Calculated results with some random noise added

β-Ga2O3, N occupying one O site immediately neighbouring Sn at a site normally held by Ga | approximate HSE06 | binding energy (positive if they attract) (between neutral defects) 2.42 eV
wurtzite ZnO in P63mc, Na_Zn substitutional defect next to N at a site normally held by O | approximate HSE06 (remark: a level of Na_Zn may be missing) | binding energy of the neutral pair 1.04 eV
monoclinic HfO2 in P21/c, Si substituting for Hf paired with one In atom in place of a host Hf atom at nearest-neighbour distance | approximate HSE06 (remark: some electrons of In_Hf–Si_Hf(-3) may be the host's own; some electrons of Si_Hf(-2) may be the host's own) | binding energy with the Fermi level at the conduction band's bottom -0.14 eV
wurtzite GaN, nearest-neighbor pair of In replacing a Ga atom and a B_Ga substitution | approximate HSE06 | binding energy for E_F pinned at the conduction band's bottom 0.15 eV
InGaZnO4 in P2/m, Sn at a site normally held by In as a nearest neighbour of a single H interstitial, an ordered alloy | approximate HSE06 | binding energy of the +2 complex -0.36 eV
h-BN in P63/mmc, complex of C occupying one N site and the N vacancy at nearest-neighbour separation | approximate HSE06 (remark: C_N–v_N(0) has rearranged away from the named sites) | binding energy (positive if they attract) (C_N(-1) + v_N(+1) → C_N–v_N(0)) 2.31 eV
monoclinic ZrO2 in P21/c, complex of Ca at a site normally held by Zr and substitutional N on the O site at nearest-neighbour separation | approximate HSE06 | binding energy (positive if they attract) (Ca_Zr(-2) + N_O(+4) → Ca_Zr–N_O(+2)) 2.46 eV
diamond cubic Si in Fd-3m, vacancy of Si next to interstitial H | approximate HSE06 | binding energy (positive if they attract) (v_Si(0) + H_i(+1) → v_Si–H_i(+1)) 1.79 eV
zinc-blende ZnSe, complex of In in place of one Zn atom and substitutional Li on the Zn sublattice | approximate HSE06 | binding energy of the complex formed via In_Zn(+1) + Li_Zn(-1) → In_Zn–Li_Zn(0) 0.19 eV
hafnon, HfSiO4, first-neighbour pair formed by P at a site normally held by Si and substitutional La on the Hf site | approximate HSE06 | neutral binding energy 6.49 eV
4H-SiC, F on C's site next to a vacancy of C | approximate HSE06 | binding energy for F_C(+1) + v_C(-1) → F_C–v_C(0) 2.31 eV
zinc-blende InP, extra, interstitial hydrogen atom beside beryllium on the indium site | approximate HSE06 | binding energy (positive if they attract) (Be_In(-1) + H_i(+1) → Be_In–H_i(0)) 1 eV
2H-WSe2 in P63/mmc, H interstitial and substitutional P on the Se site side by side | approximate HSE06 | binding energy (positive if they attract) (Fermi level at the conduction band's bottom) 0.88 eV
quartz-type GeO2, one Si atom in place of a host Ge atom adjacent to the H_i defect | approximate HSE06 | binding energy with pair and constituents neutral 0.1 eV
HfZrO4 in Pc, nearest-neighbor pair of a Hf vacancy and Ta on the Hf site, an ordered alloy | approximate HSE06 (remark: Ta_Hf–v_Hf(-5) may not be converged; v_Hf can rearrange into a lower defect) | pair binding energy (Ta_Hf(-1) + v_Hf(-4) → Ta_Hf–v_Hf(-5)) -0.45 eV
corundum (Al2O3), Hf on Al's site next to a vacancy of O | approximate HSE06 | binding energy associated with Hf_Al(-1) + v_O(-1) → Hf_Al–v_O(-2) 3.54 eV
germanium, complex of a V_Ge vacancy and interstitial Li | approximate HSE06 (remark: the atom fills the vacancy) | binding energy (positive if they attract) (v_Ge(-3) + Li_i(+1) → v_Ge–Li_i(-2)) 1.34 eV
sinoite (Si2N2O), nearest-neighbor pair of nitrogen on the oxygen site and carbon at a nitrogen site | approximate HSE06 | pair binding energy (C_N(0) + N_O(0) → C_N–N_O(0)) 0.22 eV
wurtzite AlN, S substituting for N paired with Zn at an Al site | approximate HSE06 | binding energy (Fermi level at the valence band's top) 0.39 eV
hexagonal La2O3, Si_La-V_O complex | approximate HSE06 | neutral-state association energy 0.01 eV
low quartz (SiO2), C atom occupying a Si site next to F substituting for O | approximate HSE06 | fixed-charge binding energy (q = -1) 0.95 eV
zinc-blende GaAs in F-43m, single S atom replacing As in the first coordination shell of interstitial H | approximate HSE06 | binding energy, neutral complex from neutral partners 1.99 eV
zinc-blende ZnS in F-43m, complex of Cl on the S site and Na on the Zn site | approximate HSE06 | binding energy, neutral complex from neutral partners 4.12 eV
bixbyite In2O3 in Ia-3, single In vacancy next to Mg at a site normally held by In | approximate HSE06 | reaction energy gain for Mg_In(-1) + v_In(-2) → Mg_In–v_In(-3) -0.76 eV